Machine-learning estimates, not calculations

{"compound": "Ag (100)/ZnAl2O4 (100) junction", "method": "ML-estimated r2SCAN+rVV10", "remark": "this method failed a lab check: work of separation", "work of separation [J/m²]": 1.09}
{"compound": "As (0001)/Cu2GeTe3 (101) junction", "method": "ML-estimated r2SCAN+rVV10", "work of separation [J/m²]": 0.54}
{"compound": "IrO2 (101)/PtSb (10-10) junction", "method": "ML-estimated r2SCAN+rVV10", "work of separation [J/m²]": 1.21}
{"compound": "TiO (20-1)/YPt3 (100) junction", "method": "ML-estimated r2SCAN+rVV10", "work of separation [J/m²]": 4.18}
{"compound": "V5Si3 (100)/AuSn (10-11) junction", "method": "ML-estimated r2SCAN+rVV10", "work of separation [J/m²]": 3.16}
{"compound": "monoclinic MoO2 (10-1)/Ba2ZnN2 (110) junction", "method": "ML-estimated r2SCAN+rVV10", "remark": "this method failed a lab check: work of separation", "work of separation [J/m²]": 1.16}
{"compound": "I41/amd MoB(001) on Pmmn Cu3Al(100)", "method": "ML-estimated r2SCAN+rVV10", "work of separation [J/m²]": 3.88}
{"compound": "K3Sb (10-11)/CaMg2N2 (0001) junction", "method": "ML-estimated r2SCAN+rVV10", "work of separation [J/m²]": 0.39}
{"compound": "Fm-3m HfC(100) on I4/mmm Ba2SnO4(001)", "method": "ML-estimated r2SCAN+rVV10", "remark": "this method failed a lab check: work of separation", "work of separation [J/m²]": 0.64}
{"compound": "cubic TaN (100)/AgCu2PS4 (010) junction", "method": "ML-estimated r2SCAN+rVV10", "remark": "this method failed a lab check: work of separation", "work of separation [J/m²]": 1.06}
{"compound": "Ba2Nb5O9 (001)/MnTe (0001) junction", "method": "ML-estimated r2SCAN+rVV10", "remark": "this method failed a lab check: work of separation", "work of separation [J/m²]": 0.81}
{"compound": "Fm-3m Ag(111) on Pm-3n Nb3Ge(110)", "method": "ML-estimated r2SCAN+rVV10", "work of separation [J/m²]": 2.67}
{"compound": "R-3c LaCuO3(11-20) on Fd-3m HfW2(100)", "method": "ML-estimated r2SCAN+rVV10", "work of separation [J/m²]": 5.13}
{"compound": "Pm-3n Nb3Sn(110) on Ama2 Sr2SnS4(100)", "method": "ML-estimated r2SCAN+rVV10", "remark": "this method failed a lab check: work of separation", "work of separation [J/m²]": 2.58}
{"compound": "TiGe2 (010)/Ni3Si (111) junction", "method": "ML-estimated r2SCAN+rVV10", "work of separation [J/m²]": 3.11}
{"compound": "YSe (100)/UO3 (110) junction", "method": "ML-estimated r2SCAN+rVV10", "remark": "this method failed a lab check: work of separation", "work of separation [J/m²]": 2.2}
{"compound": "Ge (110)/SrCl2 (110) junction", "method": "ML-estimated r2SCAN+rVV10", "work of separation [J/m²]": 0.39}
{"compound": "Pm-3m LaPb3(111) on R-3m Pt3Te4(0001)", "method": "ML-estimated r2SCAN+rVV10", "work of separation [J/m²]": 0.92}
{"compound": "Ta2AlC (0001)/Sr2NI (0001) junction", "method": "ML-estimated r2SCAN+rVV10", "remark": "this method failed a lab check: work of separation", "work of separation [J/m²]": 0.45}
{"compound": "CuGaO2 (11-20)/Rb2PbCl6 (110) junction", "method": "ML-estimated r2SCAN+rVV10", "work of separation [J/m²]": 0.66}
{"compound": "Pt3Si (11-1)/BeSiN2 (100) junction", "method": "ML-estimated r2SCAN+rVV10", "remark": "this method failed a lab check: work of separation", "work of separation [J/m²]": 3.14}
{"compound": "Fm-3m HoAs(100) on Fd-3m SrPd2(111)", "method": "ML-estimated r2SCAN+rVV10", "work of separation [J/m²]": 1.44}
{"compound": "Pd3Sn (111)/Ta5Si3 (110) junction", "method": "ML-estimated r2SCAN+rVV10", "work of separation [J/m²]": 3.81}
{"compound": "ScGe (001)/Nb2C (100) junction", "method": "ML-estimated r2SCAN+rVV10", "work of separation [J/m²]": 3.22}